## FrLu3F10 (P3m1)
ML-r2SCAN+rVV10 results
shear modulus μ: 36.4 GPa

## Zr12Ta3Fe2Os2 (P3m1, no. 156)
ML-DFT (r2SCAN) results
E_form: -0.10 eV per atom

## Ga2Te (P-3m1, no. 164)
ML-PBEsol with spin–orbit coupling results
resistivity ρ at 300 K: 21.8 μΩ·cm

## Na0.5Ag0.5NbO3/YInO3, strained to PrScO3 (001)
an ML model of a dielectric-dependent hybrid with spin–orbit coupling results
remark: this method failed a lab check
conduction band offset Ec(second layer) − Ec(first layer): 1.77 eV

## In0.9375Al0.0625As0.875Sb0.125/InGaAs (In fraction 0.5625), strained to GaSb (001)
ML-HSE06 with spin–orbit coupling results
remark: this method failed a lab check
conduction band offset Ec(second layer) − Ec(first layer): -0.02 eV

## KTi3Bi3 (Immm), (100) surface
ML-DFT (r2SCAN) results
WF: 3.62 eV

## orthorhombic As2O5, substitutional nitrogen on the oxygen site
ML-r2SCAN with HSE06 band edges results
remark: further charges may be stable
(+/0) CTL above the VBM: 0.61 eV

## CsHf4O7N (C2/c, no. 15)
ML-DFT (r2SCAN) results
me*: 2.60 m₀

## Ca2Ag2Sn (Cm, no. 8)
ML-DFT (r2SCAN) results
bare plasma frequency ωpl: 1.97 eV

## YTaO4 (010) with a Mo (110) overlayer
ML-r2SCAN+rVV10 with HSE06 band edges results
n-type barrier height: 1.11 eV

## Cd5Te4Se (I-4), (210) surface
ML-r2SCAN+rVV10 results
ionization potential: 5.61 eV

## tetragonal AgInTe2 (001) grown on cubic ZnAl2O4 (100)
ML-r2SCAN+rVV10 with HSE06 band edges results
valence band offset Ev(film) − Ev(substrate): 3.63 eV

## orthorhombic RbO (011)/cubic InAs (110)
ML-r2SCAN+rVV10 results
remark: this method failed a lab check
ideal work of separation (W_sep): 0.30 J/m²

## CrCo4Ni (P4/mmm, no. 123)
ML-DFT (r2SCAN) results
bare plasma frequency ωpl: 5.17 eV

## In35Fe18Ni5Rh2 (Amm2), (001) surface
ML-r2SCAN+rVV10 results
WF: 4.28 eV

## WPb on amorphous SiO2
ML-DFT (r2SCAN) results
remark: a learned potential made the glass
rigid work of separation: 0.11 J/m²

## Ti2FeIr (P4/mmm, no. 123)
ML-DFT (r2SCAN) results
E_form: -0.63 eV per atom

## Pa3Al (Pnma, no. 62)
ML-DFT (r2SCAN) results
bare plasma frequency ωpl: 2.43 eV

## (0 1 0) Ca3P4 surface (Fdd2, no. 43)
ML-DFT (r2SCAN) results
ionization potential: 3.68 eV

## K2InPuO6 (Fm-3m, no. 225)
ML-DFT (r2SCAN) results
shear modulus μ: 67 GPa

## Li5HfAs5Se8 (P1, no. 1), neutral vacant selenium site, Se-rich chemical potentials
ML-r2SCANh results
formation energy E_f: 1.44 eV

## NaErS2 (R-3m), Mg on Na's site
ML-r2SCAN with HSE06 band edges results
remark: further charges may be stable; 4f levels left out
(+/0) CTL above the VBM: 3.20 eV

## (2 0 -1) BaMn2F8 surface (C2, no. 5), from the bulk band edges
ML-hybrid DFT (HSE06) results
ionization potential: 8.79 eV

## La2ZnRh (P4, no. 75)
ML-DFT (r2SCAN) results
B0: 55 GPa